These calculated values have been blurred a little, so none is exact.

Approximate r²SCAN+rVV10 with HSE06 band edges predicts the conduction-band offset (top layer minus the bottom layer) for the 2D heterostructure Bi2Te3/SnS2 to be about -0.2 eV.
The approximate HSE06 + spin-orbit coupling data give the change in electron barrier height (ΔΦB,n) for In for Ge in plane 1 (site 3, with 1 Ti, 2 Ge and 1 Si as neighbours) at a contact of amorphous Ti0.33(Si,Ge)0.67 on Si0.5Ge0.5, sample 2 as 0.16 eV.
In the approximate r²SCAN (VASP, relaxed, k points: 3) description of P for Si in plane 1 (site 6, with 4 Ti and 3 Si as neighbours) at a contact of amorphous Ti0.50Si0.50 on Si, wide sample 4, the change in electron barrier height (ΔΦB,n) is about -0.19 eV.
Method: approximate r2SCAN meta-GGA; property: grain boundary segregation energy per defect; structure: a (10-12) grain boundary in Ru with its tight atom taken out, in a 3-fold cell; value: about -1.14 eV.
[approximate r2SCAN meta-GGA] The E_rel (lowest found at r = 4.52 Å, q = +1, zero at the nearest pair) for the arsenic–germanium complex (As_Si–Ge_Si) in silicon is 0.13 eV.
Within the approximate r2SCAN meta-GGA approximation, the dopant segregation energy (interface minus Si bulk) for Mg substituting for Ge or Si at the Si0.5Ge0.5/Si(001) heterointerface (at a coverage of 1.69 × 10¹⁴ atoms cm⁻²) (remark: the alloy is an ordered stand-in) takes the value about -0.50 eV.
The upper bound for the barrier height of long-range 3-D migration for migration of the hydrogen interstitial in orthorhombic titanium disilicide (Fddd, C54), according to approximate r2SCAN meta-GGA, is 0.35 eV.
Property: impurity energy in bulk germanium relative to bulk silicon; system: Cl_i at the Ge/Si(111) heterointerface (at a coverage of 1.95 × 10¹⁴ atoms cm⁻²) (remark: another sort of site lies lower); approximate HSE06 hybrid DFT value: about -0.2 eV.
Based on approximate HSE06 hybrid DFT, the E_bind (neutral defects, > 0 is attractive) for interstitial F next to interstitial H in monoclinic HfO2 (P21/c) (remark: F_i–H_i can rearrange into a lower defect; the host may rearrange around F_i(0); F_i can rearrange into a lower defect) is estimated at about 5.21 eV.
The table lists the approximate r²SCAN+rVV10 with HSE06 band edges conduction-band offset (film minus the substrate) for P21/m HfSe3(001) on P-4m2 Ga2AsP(001) [zincblende (100)] as -0.93 eV.
With exchange and correlation described by approximate HSE06 hybrid DFT, the E_bind (neutral defects, > 0 is attractive) for the gold–manganese complex (Au_Si–Mn_i) in silicon is about 1.92 eV.
Approximate HSE06 + spin-orbit coupling predicts the valence-band offset (first layer minus the second layer) for a Ga0.6875Al0.3125P/AlP0.5625As0.4375 heterostructure, strained to AlP (001) to be 0.02 eV.
If you need the unrelaxed work of separation W_sep for monolayer WS2 on TiN(100), approximate r²SCAN+rVV10 gives 0.4 J/m2.
Approximate HSE06 hybrid DFT migration energy barrier along the [0 0 1] direction for migration of the helium interstitial in trigonal silicon dioxide (P3_221, α-quartz, neutral charge state): about 0.2 eV.
According to approximate r2SCAN meta-GGA, the grain boundary segregation energy per defect for a Σ7(123) copper grain boundary containing an interstitial oxygen impurity at site 2 equals about -1.3 eV.
